Surrogate-model predictions

formula  symmetry  system  method  remark  thermodynamic charge transition level (-2/-3) from the valence band [eV]
wurtzite BeO  P63mc  B replacing a Be atom paired with Cl replacing an O atom  ML-predicted HSE06  shallow levels aren't counted  8.44